Estimates from a network trained on simulations for known or invented materials

ML-r²SCAN run on Ag2OsO4 [Pnma] finished: hole DOS mass m_dh = 6.9 m_0
ML-r2SCAN+rVV10 run on C16H24SnN6O12 [P-1] finished: hole DOS mass m_dh = 11.9 m_0
ML-r2SCAN+rVV10 run on Gd₂SiCl₂ [P-3m1, no. 164] finished: hole DOS mass m_dh = 3.49 m_0
ML-r2SCAN+rVV10 run on Pb₂ScPaS₆ [Pm, no. 6] finished: hole DOS mass m_dh = 1.24 m_0